Machine-learning estimates, not calculations

Q: What does estimated r2SCAN give for Ge on Zr moving with a neighbouring V_Zr carrying total charge -4 in tetragonal ZrO2?
A: The long-range migration barrier is 2.83 eV.

Task: estimate the ML-HSE06 result for a single Ni interstitial with substitutional Mg on the Si site as its nearest neighbour in 4H-SiC (remark: shallow levels aren't counted).
Answer: ε(+1/0) referenced to the valence band edge 0.25 eV

Task: estimate the ML-estimated HSE06 result for a Mg_Hf substitution next to Re on the Hf site in monoclinic HfO2 (space group P21/c).
Answer: neutral binding energy 4.77 eV